Estimated by a model fitted to DFT

Crystal	Functional	Remark	Work of interfacial separation [J m-2]
P6/mmm LaGa2(10-11) grown on C2/m Ni3Sn4(001)	ML-r2SCAN+rVV10	-	1.86
P-3m1 CaI2(0001) grown on I4_1/a CaWO4(112)	ML-r2SCAN+rVV10	-	0.24
I4/mcm CuAl2(110) on R-3m PdCoO2(0001)	ML-r2SCAN+rVV10	-	5.67
Fm-3m Au(100) on Fd-3m YRh2(110)	ML-r2SCAN+rVV10	-	3.28
Pm-3m ThTe(110) on Pnma NdRhO3(100)	ML-r2SCAN+rVV10	this method failed a lab check: work of separation	4.02
P2_1/m NbSe3(10-1) grown on P6/mmm Li3N(10-10)	ML-r2SCAN+rVV10	this method failed a lab check: work of separation	0.55
R-3m RbTmS2(10-14) grown on Pnma LaYO3(100)	ML-r2SCAN+rVV10	-	1
Fm-3m ThGe(100) on Pnnm NiSb2(101)	ML-r2SCAN+rVV10	-	1.43
P6_3/mmc TiSe(10-10) grown on Pna2_1 CdP2(100)	ML-r2SCAN+rVV10	this method failed a lab check: work of separation	0.44
F-43m Li2AgSb(100) on Fm-3m NiO(100)	ML-r2SCAN+rVV10	-	1.06
P-3m1 Ac2O3(0001) on C2/c Bi2Se3O10(100)	ML-r2SCAN+rVV10	-	1.27
P63mc MoN(10-11) on Cmce CoGe2(201)	ML-r2SCAN+rVV10	-	3
P6_3/mmc AlTi4N3(0001) grown on I4/mmm Mn2Au(001)	ML-r2SCAN+rVV10	-	3.81
Im-3m W(100) grown on Cmce Ba5Sb4(100)	ML-r2SCAN+rVV10	this method failed a lab check: work of separation	2.22
Ima2 Ca2Al2O5(010) grown on R-3c AlF3(01-12)	ML-r2SCAN+rVV10	-	1.83